The following values are all machine-learning estimates of the named functional's results, rather than calculations or measurements. Some random noise has been added.

If you need the dopant segregation energy for P occupying one Si site in the interfacial region of Nb5Si3/SiGe (100) (remark: an idealized interface), surrogate DFT-r2SCAN gives -1.68 eV.
As for the S-H pair (S_i–H_N) in β-Si3N4 (P6_3/m), the binding energy of the complex for neutral pair from neutral constituents (positive means attraction) with surrogate DFT-HSE06 comes out at 4.4 eV.
The interfacial work of separation obtained with surrogate DFT-r2SCAN for the Au (111)/Ta-terminated Ta2N (0001) interface with 1.2e15 atoms/cm² of O (remark: not checked against measurements) is 0.0 J/m^2.
The interfacial segregation energy obtained with surrogate DFT-r2SCAN for a single Zr interstitial located at the Si (100)/amorphous Al0.6Ti0.4O1.7 boundary (remark: an idealized interface; a learned potential made the glass) is -2.2 eV.
